According to ML-r2SCAN+U shifted to the HSE06 gap, SrMnF6 (space group R-3) has a Abbe number of 41.8.
At the ML-r2SCAN+rVV10 level, Bi2Cd2Na (space group P4/nmm) shows a states at Fermi level of 0.215 per eV per atom.
At the ML-r2SCAN meta-GGA level, Cu3AcS3 (space group P-1) (at 300 K) shows a median free path (heat carriers) of 19.1 nm.
According to ML-r2SCAN meta-GGA, In3Au12Zn (space group P4/mmm) has an interband ε2 (5 eV) of 4.54.
At the ML-r2SCAN+U level, U3O6S2 (space group Amm2) shows an estimated band gap with spin-orbit coupling of 0.34 eV.
According to ML-r2SCAN+rVV10, YCe3Rb4S8 (space group R-3m) has a distance to the next valence band of 0.002 eV.
According to ML-r2SCAN meta-GGA, Hf3V3Sn2Sb4As3 (space group I222) has an interband ε2 (0.75 eV) of 31.7.
According to ML-r2SCAN meta-GGA, Al3Rh3GeAs2 (space group P-62m) has a reflectance (450 nm) of 46.7 %.